Learned estimates of DFT results

According to ML-r2SCAN meta-GGA, Ba2Y3Ga8Pd2 in C2/m has a Re ε_r at 633 nm wavelength of -1.8.
According to ML-r²SCAN and r²SCAN+rVV10, C20H38N2O8 in P-1 has a sub-gap reflectivity R of 0.0471.
At the ML-r2SCAN meta-GGA level, MoAs in P63/mmc shows an interband contribution to ε_2 at 1.5 eV of 21.6.
At the ML-r²SCAN shifted to the HSE06 gap level, Zn3P2Se8 in P-4n2 shows an ideal PCE at 0.5 μm absorber thickness (direct transitions only) of 8.4 %.
At the ML-r2SCAN meta-GGA level, Y2V3Cu5Ge3P11 in Cm shows a vibrational free energy at 600 K of -111 meV atom⁻¹.
According to ML-r²SCAN+U, LaAlO3 in Pnma (evaluated at temperature T = 300 K) has a κ_ph of 7.6 W/m·K.
According to ML-r2SCAN meta-GGA, Ba3TiO5 in P4/ncc has a gravimetric heat capacity at constant volume (298 K) of 0.353 J g⁻¹ K⁻¹.
According to ML-r²SCAN with spin–orbit coupling, TlGa(BO3)2 in R-3 has a conduction band spin splitting parameter α_c of 0.0000 eV Å.